# Machine-learning estimates for real and hypothetical materials (not calculations)

ML-r2SCAN run on La2ZrPt3Sb4 (space group P-4m2) finished: formation energy per atom including spin-orbit coupling = -0.97 eV per atom
ML-r2SCAN run on La2MgPd4P3 (space group Imm2) finished: imaginary part of the dielectric function at 633 nm = 13.1
ML-r2SCAN run on Zr2InCr2 (space group P4/mbm) finished: reflectance at a wavelength of 633 nm = 52.5 %
ML-r2SCAN run on Y4Rh7Ge6 (space group Cmmm) (remark: probably metallic, and in good metals electrons carry most of the heat) finished: minimum lattice thermal conductivity κ_min = 0.97 W m-1 K-1